Estimates, from a fitted model

ML-estimated Debye temperature [K]:
Ga2CuISe2 is 198
VYCr11 is 479
AlSiTe is 248
Li3Cl2F9 is 272
SrSi12Pd4 is 356
LaNbTi is 190
cubic ClS3 (Pm-3m, #221) is 177
Fe0.86Co0.14Te2 is 303
Ca3Ta2CdO9 is 429
Co3Cu4F14 is 370
Ce0.8La0.2Cu2.2Si2 is 376
YFe6Si6 is 642
Zn3ZrPt2 is 297
Ru1.07Ni1.93P is 363
Dy2CoO8 is 345
TaSeSi is 287